Estimated by a model fitted to DFT

Task: estimate the ML-r2SCAN+rVV10 result for a BaMg2As2 (10-11)/tetragonal BaTiO3 (100) junction.
Answer: work of separation (WoS) 0.98 J m-2

Task: estimate the ML-r2SCAN+rVV10 result for P4/mmm CoPt(100) on P-3m1 CaO2H2(0001) (remark: this method failed a lab check: work of separation).
Answer: work of separation (WoS) 0.62 J m-2